None of the values below was calculated or measured; each is a machine-learned estimate of what the named method would yield. Some random noise has been added.

In the case of In(101) on caesium chloride-type RuSi(110) with 2.8 atoms/nm² of B between them (remark: this method has passed no lab check, and failed one on pairs that react), the separation energy per unit area (after relaxation, impurity kept on the side that minimizes the energy) from ML-estimated r2SCAN+rVV10 is 1.7 J/m².
The ML-estimated r2SCAN number for the relaxed separation energy per unit area of the W(110)/Fe2P-type Pd2Si(11-21) boundary decorated with 4.7 atoms/nm² of H (remark: not checked against measurements) is about 2.5 J/m².
For the relaxed adhesion energy (work per area to split the interface, minimized over which surface keeps the impurity) for Li(110) bonded to TaN-ended Ta2N(-12-11) (ε-Fe2N structure) with 1.2e15 H atoms per square centimetre in between (remark: this method has passed no lab check, and failed one on pairs that react), the ML-estimated r2SCAN+rVV10 value is 2.07 J/m².
If ML-estimated r2SCAN is used for an overlayer of Ba(110) on anti-CdI2-type Ta2C(01-11) with 2.9e14 B atoms per square centimetre at the buried interface (remark: not checked against measurements), the resulting film-substrate work of separation (including relaxation, with the impurity remaining on the surface where it is more stable) is about 1.99 J/m2.
Note on the Pt(111)-on-Ti-ended 211 MAX-type Ti2AlC(0001) interface carrying 7.1e14 atoms/cm² of Cl (remark: not checked against measurements): relaxed separation work with ML-estimated r2SCAN is 0.2 J/m².
The ML-estimated r2SCAN functional places the relaxed separation work (lower of the values for leaving the impurity on the film or on the substrate) for the NiAl(110)/molybdenum disilicide-type MoSi2(001) stack with 11.4 atoms/nm² of Si between the layers (remark: not checked against measurements) at 1.6 J/m2.
At the ML-estimated r2SCAN level, the relaxed separation work (lower of the values for leaving the impurity on the film or on the substrate) for Pd(111)/SrSnO3(001) (orthorhombic perovskite structure) with Zr at an areal density of 4.3 nm^-2 between film and substrate (remark: not checked against measurements) is 2.17 J/m².
Our ML-estimated r2SCAN estimate of the interfacial work of separation for In(101) in contact with Nb-ended Nb2AlC(0001) (211 MAX structure) across an interface containing B impurities at 8.0e14 cm⁻² (remark: not checked against measurements) is 2.05 J/m².
Within the ML-estimated r2SCAN approximation, the work of separation after relaxation for a film of Re(0001) on rock salt-type MgO(110) with S at a dose of 9.2e14 cm^-2 at the interface (remark: not checked against measurements) takes the value about 0.48 J/m².
The film-substrate work of separation (including relaxation, with the impurity remaining on the surface where it is more stable) for Fe(110)/Co-ended CoSi(111) (FeSi structure) with 9.0 atoms of B per square nanometre between film and substrate (remark: this method has passed no lab check, and failed one on pairs that react), according to ML-estimated r2SCAN+rVV10, is 3.6 J/m2.
What does ML-estimated r2SCAN give for the relaxed film-substrate work of separation of the Nb(110)/A-type sesquioxide-type La2O3(0001) interface after the addition of S at an areal density of 8.6 nm^-2 (remark: not checked against measurements)? 0.40 J/m2.
In the ML-estimated r2SCAN description of Sr(111) in contact with C-ended tungsten carbide-type WC(0001) across an interface containing 4.3 F atoms per square nanometre (remark: not checked against measurements), the relaxed adhesion energy (work per area to split the interface, minimized over which surface keeps the impurity) is 3.49 J/m².
For a system consisting of TiO2(101) (rutile structure) covered first with a sheet density of 8.0e14 Mn atoms per cm² and then with Rh(111) (remark: this method failed a lab check: a work of adhesion's change between two substrates), the ML-estimated r2SCAN+rVV10 work of separation (relaxed separated slabs minus the joined interface, per unit area, with the impurity on its preferred side) is 2.1 J/m².
The separation energy per unit area (after relaxation, impurity kept on the side that minimizes the energy) obtained with ML-estimated r2SCAN+rVV10 for Ni(111) bonded to Ta-ended TaN(0001) (tungsten carbide structure) with 1.2e15 atoms/cm² of C in between (remark: this method has passed no lab check, and failed one on pairs that react) is 5.07 J/m2.
For the Sb(0001)/Mo-ended SrMoO3(001) (cubic perovskite structure) boundary decorated with an amount of P equivalent to 2.43 ML (remark: this method has passed no lab check, and failed one on pairs that react), the ML-estimated r2SCAN+rVV10 interfacial work of separation (both surfaces relaxed, impurity retained by the one that binds it more strongly) is 0.5 J/m².
